# Output of a DFT surrogate

With ML-r2SCAN+rVV10 with HSE06 band edges, we obtain for Pnma Ir₃Si₄(100) on top of P-1 Bi₄O₇(010) (remark: this method failed a lab check) an n-type Schottky barrier height of 0.50 eV. Calculations on non-crystalline Ge₀.₅₁Sb₀.₁₃Te₀.₃₂Se₀.₀₄ with ML-r2SCAN+rVV10 (remark: a learned potential made the glass) yield a volumetric mass density of 5.51 g/cc.